| crystal | symmetry | case | functional | remark | result |
|---|---|---|---|---|---|
| YSi₃SF₁₃ | Pmc2₁ | point defect Fᵢ, optimal growth conditions for forming the defect | ML-r2SCAN with HSE06 band edges | further charges may be stable | formation energy (EF = Eg/2) 0.91 eV |
| AgAuSc₂O₄ | Pmmn | point defect F(O) | an ML model of the study of a defect (r2SCAN, against HSE06's band edges, with one trapped carrier's self-interaction removed) | further charges may be stable | E_form (mid-gap Fermi level, growth conditions favoring the defect) 1.76 eV |
| CaCu₂TiO₄ | P2/c | point defect Nb(Ti), optimal growth conditions for forming the defect | ML-r2SCAN with HSE06 band edges | further charges may be stable | formation energy (EF = Eg/2) 1.49 eV |
| ScInS₃ | P3m1 | point defect S(Sc), optimal growth conditions for forming the defect | ML-r2SCAN with HSE06 band edges | further charges may be stable | formation energy (EF = Eg/2) 1.73 eV |
| Be₂Si₂AsP₃ | C2 | point defect Hᵢ, optimal growth conditions for forming the defect | ML-r2SCAN with HSE06 band edges | further charges may be stable | formation energy (EF = Eg/2) 1.87 eV |
| Mg₃HgSe₄ | P-43m | point defect V(Mg), optimal growth conditions for forming the defect | ML-r2SCAN+rVV10 with HSE06 band edges | further charges may be stable | formation energy (EF = Eg/2) 1.89 eV |
| CaCu₂S₂ | P-3m1 | point defect Pr(Ca), optimal growth conditions for forming the defect | ML-r2SCAN with HSE06 band edges | further charges may be stable | formation energy (EF = Eg/2) 0.93 eV |
| BSe | C2/m | point defect V(B), optimal growth conditions for forming the defect | ML-r2SCAN+rVV10 with HSE06 band edges | further charges may be stable | formation energy (EF = Eg/2) 1.30 eV |
| As₂Te₃ | P-1 | point defect O(As), optimal growth conditions for forming the defect | ML-r2SCAN+rVV10 with HSE06 band edges | further charges may be stable | formation energy (EF = Eg/2) 1.34 eV |
| MgHg3Se3S | Imma | interstitial Ag, in the growth that favours it most | ML-r2SCAN with HSE06 band edges | further charges may be stable | formation energy (EF = Eg/2) 0.04 eV |
| TlPt₂Se₃ | P-3m1 | point defect F(Se), optimal growth conditions for forming the defect | ML-r2SCAN with HSE06 band edges | further charges may be stable | formation energy (EF = Eg/2) 1.55 eV |
| CO | Pnma | point defect V(O), optimal growth conditions for forming the defect | ML-r2SCAN with HSE06 band edges | further charges may be stable | formation energy (EF = Eg/2) 2.48 eV |